Estimates for ideal, clean interfaces

| formula | functional | remark | interfacial work of separation [J/m²] |
|---|---|---|---|
| Td-WTe2 (001) on top of orthorhombic SiSe2 (010) | ML-r2SCAN+rVV10 | this method failed a lab check: work of separation | 0.21 |
| cubic CoCr2O4 (110) on top of cubic NaBr (110) | ML-r2SCAN+rVV10 | - | 0.73 |
| Ccce AuSn4(001) on P63/mmc K3P(10-10) | ML-r2SCAN+rVV10 | this method failed a lab check: work of separation | 1 |
| P21/m TaSe3(001) on Fm-3m PbF2(110) | ML-r2SCAN+rVV10 | this method failed a lab check: work of separation | 0.26 |
| P63/mmc Ru2B3(10-11) on Pa-3 PdAs2(100) | ML-r2SCAN+rVV10 | - | 2.43 |
| anti-ThCr2Si2-type La2BiO2 (103) on top of tetragonal FePt (001) | ML-r2SCAN+rVV10 | - | 2.1 |
| I4/mcm Cr5B3(112) on Fm-3m DyH2(111) | ML-r2SCAN+rVV10 | - | 3.15 |
| P63/mmc V2GaC(0001) on Pm-3m TmTl(111) | ML-r2SCAN+rVV10 | - | 2.97 |
| Cmmm Ta5B6(010) on P42/mnm IrO2(100) | ML-r2SCAN+rVV10 | - | 4.13 |
| trigonal MgBr2 (0001) on top of cubic BAs (110) | ML-r2SCAN+rVV10 | - | 0.25 |
| orthorhombic Cr3C2 (001) on top of rock-salt NaH (100) | ML-r2SCAN+rVV10 | this method failed a lab check: work of separation | 0.88 |
| P42/mnm IrO2(110) on P-4m2 InGaSb2(100) [zincblende (110)] | ML-r2SCAN+rVV10 | this method failed a lab check: work of separation | 1.9 |
| tetragonal Hf2Ge (211) on top of MAX-phase Ti2AlN (0001) | ML-r2SCAN+rVV10 | - | 4.12 |
| I-42m V3S(110) on Pm-3m LaSn3(100) | ML-r2SCAN+rVV10 | - | 1.96 |
| trigonal Ni2In3 (0001) on top of orthorhombic Bi2O2S (110) | ML-r2SCAN+rVV10 | this method failed a lab check: work of separation | 0.65 |
| P213 RuGe(100) on Pm-3m Ca3SnO(100) | ML-r2SCAN+rVV10 | - | 1.54 |